Machine-learning estimates, not calculations

{"formula": "θ-Al2O3", "case": "+2 state of Sn_int", "xc": "ML-estimated r2SCAN", "rate-limiting migration barrier [eV]": 1.2}
{"formula": "zinc-blende ZnTe", "case": "W_Zn bound to a nearest-neighbour Zn vacancy with charge -1", "xc": "surrogate r2SCAN", "kinetic barrier to long-range diffusion [eV]": 1.74}